Machine-learning estimates, not calculations

## 1T-PtTe2 (0001) grown on β-MoTe2 (001)
ML-estimated r²SCAN+rVV10 results
work per unit area to separate the interface into two free surfaces: 0.34 J/m2

## hexagonal Ti (0001) grown on trigonal ZrTe2 (0001)
ML-estimated r²SCAN+rVV10 results
work per unit area to separate the interface into two free surfaces: 1.96 J/m2

## hexagonal NiSb (10-11) grown on α-Al (100)
ML-estimated r²SCAN+rVV10 results
work per unit area to separate the interface into two free surfaces: 3 J/m2

## Ni (111) on a TiB (101) substrate
ML-estimated r²SCAN+rVV10 results
remark: this method has passed no lab check, and failed one on pairs that react
reversible work per unit area to separate the interface into two free surfaces: 4.03 J/m2

## Cmcm ZrSi2(010) on Pm-3n V3Si(100)
ML-estimated r²SCAN+rVV10 results
work per unit area to separate the interface into two free surfaces: 4.3 J/m2

## hexagonal La (0001) grown on cubic Ir (111)
ML-estimated r²SCAN+rVV10 results
work per unit area to separate the interface into two free surfaces: 4.43 J/m2

## Pm-3n W(110) on R-3m PtTe(0001)
ML-estimated r²SCAN+rVV10 results
work per unit area to separate the interface into two free surfaces: 2.27 J/m2

## B2 HoRh (100) grown on cubic NbN (100)
ML-estimated r²SCAN+rVV10 results
work per unit area to separate the interface into two free surfaces: 2.93 J/m2

## P4/mmm NbIr(110) on P63/mmc Zn(0001)
ML-estimated r²SCAN+rVV10 results
work per unit area to separate the interface into two free surfaces: 3.02 J/m2

## R-3c NdAlO3(11-20) on Ia-3 Lu2O3(110)
ML-estimated r²SCAN+rVV10 results
work per unit area to separate the interface into two free surfaces: 1.71 J/m2

## tetragonal W5Si3 (110) grown on orthorhombic FeAl6 (111)
ML-estimated r²SCAN+rVV10 results
work per unit area to separate the interface into two free surfaces: 3.39 J/m2

## I4/mmm TiH2(112) on P4/mmm PdHg(111)
ML-estimated r²SCAN+rVV10 results
work per unit area to separate the interface into two free surfaces: 2.5 J/m2

## orthorhombic PtSi (011) grown on orthorhombic Cs2P3 (111)
ML-estimated r²SCAN+rVV10 results
remark: this method failed a lab check: work of separation
work per unit area to separate the interface into two free surfaces: 0.8 J/m2

## cubic SrTl (100) grown on tetragonal AlInAs2 (112) [zincblende (110)]
ML-estimated r²SCAN+rVV10 results
remark: this method failed a lab check: work of separation
work per unit area to separate the interface into two free surfaces: 1.33 J/m2

## B1 NaI (100) grown on h-YInO3 (10-10)
ML-estimated r²SCAN+rVV10 results
work per unit area to separate the interface into two free surfaces: 0.88 J/m2

## Fm-3m TiC(100) on Fd-3m NdMg2(111)
ML-estimated r²SCAN+rVV10 results
work per unit area to separate the interface into two free surfaces: 2.22 J/m2

## cubic BaNbO3 (100) grown on bcc Li (111)
ML-estimated r²SCAN+rVV10 results
work per unit area to separate the interface into two free surfaces: 1.49 J/m2

## pyrochlore La2Sn2O7 (100) grown on tetragonal Cu2HgGeS4 (001)
ML-estimated r²SCAN+rVV10 results
work per unit area to separate the interface into two free surfaces: 1.53 J/m2

## hexagonal Sr (0001) grown on hexagonal Ho (10-11)
ML-estimated r²SCAN+rVV10 results
work per unit area to separate the interface into two free surfaces: 1.38 J/m2

## trigonal BaZnO2 (01-12) grown on cubic InP (110)
ML-estimated r²SCAN+rVV10 results
work per unit area to separate the interface into two free surfaces: 1.12 J/m2

## P-31c Ti6O(0001) on Pmmn Cu3Al(100)
ML-estimated r²SCAN+rVV10 results
work per unit area to separate the interface into two free surfaces: 3.98 J/m2

## Chevrel-phase Mo3Te4 (10-11) grown on orthorhombic Ba2ZnBi2 (010)
ML-estimated r²SCAN+rVV10 results
remark: this method failed a lab check: work of separation
work per unit area to separate the interface into two free surfaces: 0.92 J/m2

## Im-3m Nb(100) on P4/nmm LaOCl(001)
ML-estimated r²SCAN+rVV10 results
remark: this method failed a lab check: work of separation
work per unit area to separate the interface into two free surfaces: 0.76 J/m2

## tetragonal Hf2Ge (112) grown on hexagonal Ta2AlC (0001)
ML-estimated r²SCAN+rVV10 results
work per unit area to separate the interface into two free surfaces: 4.55 J/m2

## cubic ZnSe (110) grown on rock-salt NiO (100)
ML-estimated r²SCAN+rVV10 results
work per unit area to separate the interface into two free surfaces: 0.57 J/m2

## TiN (001) on a Si-terminated W5Si3 (110) substrate
ML-estimated r²SCAN+rVV10 results
remark: this method has passed no lab check, and failed one on pairs that react
reversible work per unit area to separate the interface into two free surfaces: 1.4 J/m2

## tetragonal V8N (100) grown on α-Ta (100)
ML-estimated r²SCAN+rVV10 results
work per unit area to separate the interface into two free surfaces: 4.62 J/m2

## cubic RbH (110) grown on orthorhombic NiFe2O4 (100) [spinel (110)]
ML-estimated r²SCAN+rVV10 results
work per unit area to separate the interface into two free surfaces: 1.1 J/m2

## tetragonal Nb4N5 (100) grown on tetragonal NbAs (001)
ML-estimated r²SCAN+rVV10 results
work per unit area to separate the interface into two free surfaces: 3.16 J/m2

## Sc (0001) on an OsO2 (101) substrate
ML-estimated r²SCAN+rVV10 results
remark: this method has passed no lab check, and failed one on pairs that react
reversible work per unit area to separate the interface into two free surfaces: 5.82 J/m2

## tetragonal Sr3SiO5 (101) grown on rhombohedral Bi2Se3 (0001)
ML-estimated r²SCAN+rVV10 results
work per unit area to separate the interface into two free surfaces: 0.58 J/m2

## R-3m RbLuO2(0001) on P42/mnm GeO2(100)
ML-estimated r²SCAN+rVV10 results
work per unit area to separate the interface into two free surfaces: 0.56 J/m2